Estimated by a model fitted to DFT

Q: What does ML-predicted DFT-HSE06 give for Mg on Hf's site next to interstitial O in monoclinic HfO2 (P21/c)?
A: The pair binding energy (positive = bound) for Mg_Hf× + O_i× → (Mg_Hf-O_i)× is 1.41 eV.

Task: estimate the ML-DFT-HSE06 result for the Li_i–V_Al pair in sapphire (aluminium oxide).
Answer: pair binding energy (positive = bound) for V_Al′′ + Li_i• → (V_Al-Li_i)′ 2.62 eV